Rough figures, taken from calculations and perturbed at random.

For an InSe/SnS heterobilayer, the approximate r2SCAN+rVV10 with HSE06 band edges conduction band discontinuity ΔEc (positive if higher in the top layer) is about -0.59 eV.
If approximate r2SCAN+rVV10 with HSE06 band edges is used for a LaOBr/AlOCl heterobilayer, the resulting conduction band discontinuity ΔEc (positive if higher in the top layer) is about -0.80 eV.
This section concerns a WSi2N4/GaTe heterobilayer, whose conduction band discontinuity ΔEc (positive if higher in the top layer) in approximate r2SCAN+rVV10 with HSE06 band edges is 0.30 eV.
With approximate r2SCAN+rVV10 with HSE06 band edges, the conduction band discontinuity ΔEc (positive if higher in the top layer) for an InOBr/MgCl2 heterobilayer is about -2.4 eV.
The conduction band discontinuity ΔEc (positive if higher in the top layer) for a MoSeS/Mo0.75W0.25S2 heterobilayer, according to approximate r2SCAN+rVV10 with HSE06 band edges, is about 0.0 eV.
The conduction band discontinuity ΔEc (positive if higher in the top layer) obtained with approximate r2SCAN+rVV10 with HSE06 band edges for PtSeS on WSeS is about -0.43 eV.
The approximate r2SCAN+rVV10 with HSE06 band edges result for the conduction band discontinuity ΔEc (positive if higher in the top layer) of a Bi2Te2Se/MgPSe3 heterobilayer is about -1.4 eV.
Applied to a Mo0.75W0.25Te2/MgAl2Se4 heterobilayer, approximate r2SCAN+rVV10 with HSE06 band edges gives the conduction band discontinuity ΔEc (positive if higher in the top layer) as about -0.2 eV.
Using approximate r2SCAN+rVV10 with HSE06 band edges, we find that the conduction band discontinuity ΔEc (positive if higher in the top layer) for Mo0.5W0.5Te2 on WSSe is about -0.33 eV.
What does approximate r2SCAN+rVV10 with HSE06 band edges give for the conduction band discontinuity ΔEc (positive if higher in the top layer) of a PtTeSe/PtSe2 heterobilayer? 0.15 eV.
The approximate r2SCAN+rVV10 with HSE06 band edges functional places the conduction band discontinuity ΔEc (positive if higher in the top layer) for a GeI2/MoTe2 heterobilayer at about -0.22 eV.
System: a WSeS/PtTeS heterobilayer; functional: approximate r2SCAN+rVV10 with HSE06 band edges; conduction band discontinuity ΔEc (positive if higher in the top layer): 0.65 eV.
Using approximate r2SCAN+rVV10 with HSE06 band edges, we find that the conduction band discontinuity ΔEc (positive if higher in the top layer) for WSeS on GaSe is about -0.46 eV.
[approximate r2SCAN+rVV10 with HSE06 band edges] The conduction band discontinuity ΔEc (positive if higher in the top layer) for PtS2 on PbI2 is about 0.1 eV.
Approximate r2SCAN+rVV10 with HSE06 band edges conduction band discontinuity ΔEc (positive if higher in the top layer) for an InSe/Mo0.25W0.75Te2 heterobilayer: about -0.76 eV.
If approximate r2SCAN+rVV10 with HSE06 band edges is used for a MoSSe/Mo0.25W0.75Te2 heterobilayer, the resulting conduction band discontinuity ΔEc (positive if higher in the top layer) is about -0.2 eV.
The entry for PtTeS on WTeSe (remark: unreliable, as it has next to no gap) records the approximate r2SCAN+rVV10 with HSE06 band edges conduction band discontinuity ΔEc (positive if higher in the top layer) as about -1.2 eV.
